Estimated by a model fitted to DFT

Within surrogate HSE06, a nearest-neighbor pair of interstitial Cl and Ag substituting for Zn in zinc-blende ZnS [F-43m] (remark: shallow levels aren't counted) is found to have a +1/0 ionization level above the VBM of 0.22 eV.

One Mn atom in an interstitial position adjacent to an interstitial C atom in silicon was studied in estimated HSE06, where its binding energy (positive if they attract) (C_i(0) + Mn_i(+1) → C_i–Mn_i(+1)) equals 2.13 eV.

Mo occupying one Y site adjacent to the Si-on-Y substitution in cubic Y2O3 was studied in estimated HSE06, where its binding energy (positive if they attract) (Mo_Y(+2) + Si_Y(+1) → Mo_Y–Si_Y(+3)) equals 0.44 eV.

Within ML-predicted HSE06, interstitial C atoms with charge +2 in Si3N4 [P63/m] (β-phase) is found to have an activation energy for migration of 0.85 eV.

Within ML-HSE06, a nearest-neighbor pair of substitutional germanium on the aluminum sublattice and carbon in place of one oxygen atom in rhombohedral LaAlO3 [R-3c] (remark: shallow levels aren't counted) is found to have a ε(+1/0) measured down from the conduction band edge of 2.7 eV.

Within ML-HSE06, N substituting for O paired with Sr in place of one Zn atom in wurtzite ZnO is found to have a neutral-state association energy of 0.11 eV.

The nearest-neighbour configuration of the Sn-on-C substitution and Be at an interstitial site in diamond was studied in ML-predicted HSE06, where its charge-conserving binding energy for Sn_C(0) + Be_i(+1) → Sn_C–Be_i(+1) equals 0.14 eV.

A lithium atom occupying a hafnium site paired with tellurium at an oxygen site in Hf0.5Zr0.5O2 in hafnia's polar orthorhombic form, with Hf and Zr in alternate (001) planes was studied in surrogate HSE06, where its binding energy with pair and constituents neutral equals 4.58 eV.

Within ML-estimated HSE06, the nearest-neighbour configuration of a single In atom replacing Ti and one Zn atom in place of a host Ti atom in tetragonal SrTiO3 (remark: shallow levels aren't counted) is found to have a (0/-1) level measured from the valence band maximum of 0.48 eV.

Se substituting for O adjacent to Al substituting for La in hexagonal La2O3 [P-3m1] was studied in ML-estimated HSE06 (remark: shallow levels aren't counted), where its ε(+4/+2) referenced to the valence band edge equals 1.25 eV.

Within ML-HSE06, the Cu_i-F_i complex in bixbyite In2O3 is found to have a binding energy (Fermi level at the conduction band's bottom) of 0.74 eV.

The La_B-Cr_i complex in c-BAs was studied in ML-estimated HSE06, where its binding energy (attraction positive) for La_B(0) + Cr_i(0) → La_B–Cr_i(0) equals 0.37 eV.

Interstitial N adjacent to Ga at a site normally held by Al in α-Al2O3 was studied in ML-HSE06 (remark: shallow levels aren't counted), where its (+1/0) level measured from the valence band maximum equals 2.81 eV.

The Sn_Zr substitutional defect immediately neighbouring one N atom in place of a host O atom in ZrSiO4 [I41/amd] was studied in ML-predicted HSE06, where its fixed-charge binding energy for N_O(+4) + Sn_Zr(0) → N_O–Sn_Zr(+4) equals 0.43 eV.

Si interstitial in the 0 charge state in TiO2 (rutile) was studied in ML-predicted r2SCAN, where its migration barrier equals 1.05 eV.

Within ML-predicted HSE06, Ge on the Mo sublattice as a nearest neighbour of substitutional As on the S site in 2H-MoS2 is found to have a binding energy of the pair in charge state -2 of -0.17 eV.